Surrogate-model predictions

Q: What does ML-HSE06 give for a nearest-neighbor pair of a Co_i interstitial and Sn substituting for Al in 2H-AlN?
A: The pair binding energy for a Fermi level at mid-gap is -0.58 eV.

Task: estimate the estimated HSE06 result for a copper atom at an interstitial site beside substitutional fluorine on the oxygen sublattice in monoclinic HfO2 (P21/c).
Answer: binding energy at E_F = the host's own trapped hole's level -0.9 eV

Task: estimate the ML-estimated HSE06 result for magnesium at a silicon site beside silver in place of one silicon atom in diamond cubic Si.
Answer: binding energy (positive if they attract) (Fermi level at the valence band's top) 1.99 eV

Q: What does ML-HSE06 give for the In_C-Li_i complex in diamond?
A: The binding energy (attraction positive) for In_C(0) + Li_i(+1) → In_C–Li_i(+1) is 1.54 eV.

Q: What does ML-HSE06 give for the Ag_Zr substitutional defect next to one Ca atom in place of a host Zr atom in zircon, ZrSiO4?
A: The binding energy (positive if they attract) (between neutral defects) is 0.7 eV.

Q: What does surrogate HSE06 give for the first-neighbour pair formed by interstitial Si and a vacant C site in 4H-SiC?
A: The binding energy in the neutral charge state is 5.67 eV.

Task: estimate the ML-HSE06 result for a complex of interstitial H and a N interstitial in rock-salt MgO.
Answer: defect-pair binding energy for H_i(+1) + N_i(+3) → H_i–N_i(+4) -0.72 eV

Q: What does ML-HSE06 give for germanium substituting for gallium next to lithium on the gallium site in InGaZnO4 (P2/m) (an ordered alloy)?
A: The fixed-charge binding energy for Ge_Ga(+1) + Li_Ga(0) → Ge_Ga–Li_Ga(+1) is 0.23 eV.

Task: estimate the ML-estimated HSE06 result for the nearest-neighbour pair of a single C atom replacing N and the N interstitial in wurtzite GaN (P63mc).
Answer: reaction energy gain for C_N(-1) + N_i(0) → C_N–N_i(-1) 0.4 eV

Q: What does ML-estimated HSE06 give for Fe on Ga's site next to Si on Ga's site in cubic GaAs?
A: The binding energy of the complex formed via Fe_Ga(0) + Si_Ga(+1) → Fe_Ga–Si_Ga(+1) is 0.05 eV.

Q: What does ML-HSE06 give for C at a Zr site paired with N in place of one O atom in monoclinic ZrO2?
A: The binding energy for C_Zr(-4) + N_O(-1) → C_Zr–N_O(-5) is -0.42 eV.

Q: What does surrogate HSE06 give for the Fe_i defect and interstitial C side by side in β-Ga2O3?
A: The binding energy (positive if they attract) (C_i(+1) + Fe_i(+1) → C_i–Fe_i(+2)) is 0 eV.